Task: estimate the ML-r2SCAN result for CaCr₂S₄ (Pnma).
Answer: vibrational free energy at 1000 K -291 meV atom⁻¹

Q: What does ML-HSE06 give for TiV₂O₆ (P-1)?
A: The predicted direct gap E_g^dir is 2.48 eV.

Q: What does ML-r2SCAN give for Mg₂Mn₃Ag₂ (I-4)?
A: The Im(ε) at 633 nm is 17.9.

Q: What does ML-r²SCAN+rVV10 shifted to the HSE06 gap give for Tb₃AsS₅Br₂ (Cc)?
A: The photon energy hν at the 1 per micron onset of direct absorption is 3.24 eV.

Task: estimate the ML-r²SCAN+U result for La₄CuNb₃O₁₂ (P-1).
Answer: energy gain of the FM state over the most stable alternative spin configuration -5 meV per magnetic atom

Task: estimate the ML-r2SCAN result for KHSO3 (P-1) (at 300 K).
Answer: percentage contribution of four-phonon processes to the scattering of heat-carrying phonons 28.4

Q: What does ML-r2SCAN give for Ti₆FeAg₂ (P-3m1)?
A: The universal anisotropy factor A_U is 0.77.

Q: What does ML-r2SCAN give for TiRuZnAl (I-4m2)?
A: The modulus of elasticity is 183 GPa.

Task: estimate the ML-r2SCAN result for La₂Ni₁₆Sn (R3m).
Answer: RMS Fermi velocity 1.70 ×10⁵ m/s

Q: What does ML-r²SCAN+rVV10 give for Sr4As2Te (Fd-3m)?
A: The cohesive energy with SOC is 3.79 eV per atom.

Q: What does ML-r2SCAN give for V₅In₃C (P6₃/mcm)?
A: The single-crystal elastic constant C44 is 74.8 GPa.

Task: estimate the ML-r2SCAN result for PrAl₂B₂C (I4/mmm).
Answer: imaginary part of the dielectric constant due to interband transitions at 1 eV 18.6

Q: What does ML-r2SCAN give for Sc7Pt2S2 (C2/m)?
A: The α_s (opaque sample) is 48.4 %.

Q: What does ML-r2SCAN give for Mg₆PdNi (Pmm2)?
A: The imaginary part of the dielectric constant due to interband transitions at 1.25 eV is 17.3.

Task: estimate the ML-r2SCAN result for Sr₃NBaSi₂ (Imm2).
Answer: bulk modulus (K) 38 GPa

Task: estimate the ML-r²SCAN+rVV10 result for Si₃Bi₂ (Cm).
Answer: transverse contraction ratio 0.262

Q: What does ML-r2SCAN give for MgLi2Au4 (I4/mmm)?
A: The lowest plasmon frequency is 8.2 eV.

Q: What does ML-r2SCAN give for Ni3Pd2AgS8 (R3m)?
A: The MFA critical temperature T_c is 196 K.

Q: What does ML-HSE06, of the electrons alone, at long wavelengths give for CsTl₄InGa₄Ge₅O₂₀ (P-4)?
A: The n is 1.77.

Task: estimate the ML-r2SCAN result for Na6CdF8 (Fm-3m) (at 300 K).
Answer: volumetric heat capacity at constant volume 2.72 MJ/(m³ K)

Q: What does ML-r2SCAN give for Pd3CuIn4 (R-3m)?
A: The 700–1350 nm absorption cross section per volume of a sphere in water in the small-particle limit is 4.26 μm²/μm³.

Task: estimate the ML-r²SCAN+U shifted to the HSE06 gap result for Y₂Co(SO₄)₂(WO₃)₂ (P-1).
Answer: ideal solar cell efficiency for a 0.5 μm thick absorber with direct absorption only 0.8 %

Q: What does ML-r2SCAN give for Ca₂HfMg₆GaCu₂Ir₄ (P4/mmm)?
A: The bare intraband plasma frequency ħω_p is 4.08 eV.

Q: What does ML-r2SCAN give for ScCd₂PaO₆ (Pbam)?
A: The formation enthalpy with spin-orbit coupling is -2.81 eV per atom.